ML estimates for materials that may not exist

Te2S [C2], at 300 K
functional: ML-r2SCAN+rVV10
median lifetime of the phonons responsible for heat conduction: 9.0 ps

CdZn2F6 [P42/mnm], at 300 K
functional: ML-DFT-r2SCAN
median lifetime of the phonons responsible for heat conduction: 4.8 ps

Ba2CaSe3 [Immm], T = 300 K
functional: ML-r2SCAN+rVV10
median lifetime of the phonons responsible for heat conduction: 13.4 ps

SiGe2PtS8 [Cm], at 300 K
functional: ML-r2SCAN+rVV10
median lifetime of the phonons responsible for heat conduction: 24.8 ps

NaAl3P2Se2 [P-4m2], T = 300 K
functional: ML-DFT-r2SCAN
median lifetime of the phonons responsible for heat conduction: 6.9 ps

Mg3CrN4 [Pmn2_1], T = 300 K
functional: ML-DFT-r2SCAN
median lifetime of the phonons responsible for heat conduction: 22.6 ps

Ag2CdIn2S5 [Cm], T = 300 K
functional: ML-DFT-r2SCAN
median lifetime of the phonons responsible for heat conduction: 6.1 ps

Zr3CuO7 [Ama2], at 300 K
functional: ML-r2SCAN+U
median lifetime of the phonons responsible for heat conduction: 3.48 ps

Y3RuO6 [R-3], T = 300 K
functional: ML-DFT-r2SCAN
median lifetime of the phonons responsible for heat conduction: 14.9 ps

Sr3LuRhO6 [R-3c], T = 300 K
functional: ML-DFT-r2SCAN
median lifetime of the phonons responsible for heat conduction: 8.8 ps

LuZn8Co15S32 [R3m], at 300 K
functional: ML-r2SCAN+rVV10
median lifetime of the phonons responsible for heat conduction: 45 ps

Ti3W(PO4)6 [R3], at 300 K
functional: ML-DFT-r2SCAN
median lifetime of the phonons responsible for heat conduction: 1.19 ps